{"compound": "amorphous Si53Y19Ga15B13 oxide", "method": "ML-r2SCAN+rVV10", "remark": "a learned potential made the glass", "formation energy [eV atom⁻¹]": -2.9}
{"compound": "a-YSiCH (atomic ratio Y:Si:C:H = 5:39:41:15, mass density 1.902 g cm⁻³)", "method": "ML-r2SCAN+rVV10", "remark": "a learned potential made the glass", "formation energy [eV atom⁻¹]": 0.1}
{"compound": "a-C33Fe24H24Si19 (density 2.484 g/cm³)", "method": "ML-r2SCAN+rVV10", "remark": "a learned potential made the glass", "formation energy [eV atom⁻¹]": 0.3}
{"compound": "a-GaPTeSe (atomic ratio Ga:P:Te:Se = 34:7:37:22)", "method": "ML-r2SCAN+rVV10", "remark": "a learned potential made the glass", "formation energy [eV atom⁻¹]": -0.3}